Estimated by a model fitted to DFT

Y(0001) on PbO(001) (litharge structure) / ML-estimated r2SCAN+rVV10 (remark: this method failed a lab check: a work of adhesion's change between two substrates) / W_sep: 0.73 J/m²
Fm-3m TiN(100) on Pnma SrCaGe(100) / ML-estimated r2SCAN+rVV10 (remark: this method failed a lab check: work of separation) / W_sep: 0.65 J/m²
trigonal CaZn2As2(10-11) covered by cubic ZrRh3(100) / ML-estimated r2SCAN+rVV10 (remark: this method failed a lab check: work of separation) / W_sep: 2.61 J/m²
Cmc21 Ag2GeS3(010) on F-43m LiAlGe(110) / ML-estimated r2SCAN+rVV10 / W_sep: 1.02 J/m²
rock-salt sodium iodide (110) covered by cubic germanium(110) / ML-estimated r2SCAN+rVV10 / W_sep: 0.41 J/m²
strontium(111)/strontium hafnate (001) / ML-estimated r2SCAN+rVV10 (remark: this method failed a lab check: a work of adhesion's change between two substrates) / W_sep: 0.92 J/m²
zinc(0001)/TaN-terminated ditantalum nitride (10−11) / ML-estimated r2SCAN+rVV10 (remark: this method has passed no lab check, and failed one on pairs that react) / W_sep: 2.01 J/m²
Pm-3m HoHg(110) on Pca21 HfO2(210) / ML-estimated r2SCAN+rVV10 (remark: this method failed a lab check: work of separation) / W_sep: 1.97 J/m²
hexagonal BaAg5(10-10) covered by tetragonal Nb5Te4(110) / ML-estimated r2SCAN+rVV10 / W_sep: 1.05 J/m²
cubic zinc selenide (100) covered by orthorhombic barium magnesium fluoride (010) / ML-estimated r2SCAN+rVV10 / W_sep: 0.45 J/m²
orthorhombic chrome carbide (001) covered by fcc rhodium(100) / ML-estimated r2SCAN+rVV10 / W_sep: 5.86 J/m²
ruthenium aluminide (110)/N-terminated tungsten carbide-structured tantalum nitride (10−12) / ML-estimated r2SCAN+rVV10 (remark: this method has passed no lab check, and failed one on pairs that react) / W_sep: 2.79 J/m²
Ca(111) on KCl(001) (rock salt structure) / ML-estimated r2SCAN+rVV10 (remark: this method failed a lab check: a work of adhesion's change between two substrates) / W_sep: 0.22 J/m²
tetragonal tungsten disilicide (001) covered by cubic hafnium carbide (100) / ML-estimated r2SCAN+rVV10 / W_sep: 4.34 J/m²
orthorhombic Ir2Si(001) covered by rhombohedral Pt3Te4(0001) / ML-estimated r2SCAN+rVV10 / W_sep: 1.5 J/m²
orthorhombic antiperovskite Ba3GeO(010) covered by tetragonal zinc gallium selenide (100) / ML-estimated r2SCAN+rVV10 / W_sep: 0.85 J/m²
hexagonal cadmium sulfide (10-10) covered by tetragonal iron palladium (101) / ML-estimated r2SCAN+rVV10 (remark: this method failed a lab check: work of separation) / W_sep: 1.35 J/m²
P63/mmc AuSn(0001) on I-42d CuAlTe2(110) / ML-estimated r2SCAN+rVV10 (remark: this method failed a lab check: work of separation) / W_sep: 1.02 J/m²
I4/mmm Pt2Si(101) on Pm-3n V3Sb(111) / ML-estimated r2SCAN+rVV10 / W_sep: 4.15 J/m²
I-42m V3S(110) on Pm-3m NbO(100) / ML-estimated r2SCAN+rVV10 / W_sep: 3.24 J/m²
bcc potassium(110) covered by tetragonal TiGa3(112) / ML-estimated r2SCAN+rVV10 / W_sep: 0.88 J/m²
hexagonal zirconium(10-10) covered by orthorhombic vanadium monoboride (010) / ML-estimated r2SCAN+rVV10 / W_sep: 4.66 J/m²
silicon carbide (100) (F-43m) covered by B2 TbMg(100) / ML-estimated r2SCAN+rVV10 (remark: this method failed a lab check: work of separation) / W_sep: 4.35 J/m²
Pm-3m TaIr3(110) on Pnma Sb2Se3(101) / ML-estimated r2SCAN+rVV10 (remark: this method failed a lab check: work of separation) / W_sep: 2.78 J/m²
tetragonal scandium vanadate (100) covered by CrB-type tantalum monoboride (010) / ML-estimated r2SCAN+rVV10 (remark: this method failed a lab check: work of separation) / W_sep: 2.77 J/m²
rhombohedral indium monoselenide (0001) covered by tetragonal tin(IV) fluoride (001) / ML-estimated r2SCAN+rVV10 / W_sep: 0.15 J/m²
tetragonal cesium azide (112) covered by bcc sodium(100) / ML-estimated r2SCAN+rVV10 (remark: this method failed a lab check: work of separation) / W_sep: 0.4 J/m²
rhombohedral yttrium oxyfluoride (0001) covered by cubic boron phosphide (111)A / ML-estimated r2SCAN+rVV10 / W_sep: 0.6 J/m²
Fm-3m Xe(110) on Fd-3m Ca2Nb2O7(110) / ML-estimated r2SCAN+rVV10 / W_sep: 0.16 J/m²
P63/mmc C(0001) on Fm-3m SnTe(111) / ML-estimated r2SCAN+rVV10 (remark: this method failed a lab check: work of separation) / W_sep: 0.27 J/m²
orthorhombic Na3AgO2(001) covered by tetragonal AlInP2(001) [zincblende (100)] / ML-estimated r2SCAN+rVV10 / W_sep: 1.36 J/m²
orthorhombic distrontium germanide (010) covered by bcc tantalum(110) / ML-estimated r2SCAN+rVV10 (remark: this method failed a lab check: work of separation) / W_sep: 2.16 J/m²